Surrogate-model predictions

crystal & theory & remark & work of separation [J/m2] \\
\hline
RbHoS2(11-20) with an Au(110) overlayer & ML-r2SCAN+rVV10 & this method failed a lab check: work of separation & 1.04 \\
P63mc BeO(0001)B on F-43m CdTe(111)B & ML-r2SCAN+rVV10 & - & 0.63 \\
CuZn(110) coating on CaMoO4(001) & ML-r2SCAN+rVV10 & this method failed a lab check: a work of adhesion's change between two substrates & 0.49 \\
CuZn(110) coating on CaO(001) & ML-r2SCAN+rVV10 & this method failed a lab check: a work of adhesion's change between two substrates & 0.87 \\
Pm-3m ScPt(110) on Fm-3m Cu(100) & ML-r2SCAN+rVV10 & - & 2.91 \\
CaCd2Sb2(0001) with an AcH2(110) overlayer & ML-r2SCAN+rVV10 & this method failed a lab check: work of separation & 1.21 \\
P63/mmc Hf3Al3C5(0001) on Im-3m Cr(110) & ML-r2SCAN+rVV10 & - & 2.68 \\
Fm-3m HoTe(100) on Fm-3m RbF(100) & ML-r2SCAN+rVV10 & this method failed a lab check: work of separation & 0.42 \\
Ta4AlC3(0001) with a LaPb3(100) overlayer & ML-r2SCAN+rVV10 & - & 2.6 \\
Fm-3m Pb(100) on P6/mmm YSi2(10-11) & ML-r2SCAN+rVV10 & - & 0.96 \\
HoTl(110) with a ScS(100) overlayer & ML-r2SCAN+rVV10 & - & 1.32 \\
P21212 Pd7Se4(010) on I23 Bi12GeO20(110) & ML-r2SCAN+rVV10 & this method failed a lab check: work of separation & 1.02 \\
Fm-3m Ca(110) on Pm-3m LaMg(100) & ML-r2SCAN+rVV10 & - & 1.12 \\
ThOSe(001) with a WN(0001) overlayer & ML-r2SCAN+rVV10 & this method failed a lab check: work of separation & 1.64 \\
TaB(001) with a PrH2(111) overlayer & ML-r2SCAN+rVV10 & - & 2.38 \\
Bi(0001) coating on TiO2-terminated BaTiO3(001) & ML-r2SCAN+rVV10 & this method failed a lab check: a work of adhesion's change between two substrates & 0.48 \\
BaI2(101) with a TaN(10-10) [P-62m] overlayer & ML-r2SCAN+rVV10 & this method failed a lab check: work of separation & 1.2 \\
BaNiO3(11-20) with a Re(0001) overlayer & ML-r2SCAN+rVV10 & this method failed a lab check: work of separation & 2.2 \\
R32 Ni3S2(10-11) on Fm-3m LiBr(110) & ML-r2SCAN+rVV10 & this method failed a lab check: work of separation & 0.31 \\
YScO3(110) with a Zr(0001) overlayer & ML-r2SCAN+rVV10 & this method failed a lab check: work of separation & 2.22 \\
NbP(001) with a Ru(10-10) overlayer & ML-r2SCAN+rVV10 & - & 5.12 \\
P4/nmm HfSiS(001) on Cmcm CaAg(010) & ML-r2SCAN+rVV10 & - & 1.01 \\
InP(110) with a hexagonal NbN(10-10) overlayer & ML-r2SCAN+rVV10 & this method failed a lab check: work of separation & 0.54 \\
TmAu(110) with a Co2MnSi(110) overlayer & ML-r2SCAN+rVV10 & - & 3.02 \\
Ca(100) with a MgB2(0001) overlayer & ML-r2SCAN+rVV10 & - & 3.1 \\
Cu2ZnSiS4(010) with a BaGeF6(11-20) overlayer & ML-r2SCAN+rVV10 & - & 0.29 \\
IrSi(010) with a hexagonal NbN(10-11) overlayer & ML-r2SCAN+rVV10 & - & 3.86 \\
PrMg(110) with an YGe(001) overlayer & ML-r2SCAN+rVV10 & - & 1.6 \\
Pm-3m LaB6(111) on Pnma YAlO3(110) & ML-r2SCAN+rVV10 & this method failed a lab check: work of separation & 1.13 \\
CuGaO2(01-12) with a SiC2N4(100) overlayer & ML-r2SCAN+rVV10 & - & 0.94 \\
Y2O3(110) with a ThTe(110) overlayer & ML-r2SCAN+rVV10 & this method failed a lab check: work of separation & 1.92 \\
AuSn4(010) with a TaNi2(112) overlayer & ML-r2SCAN+rVV10 & - & 2.78 \\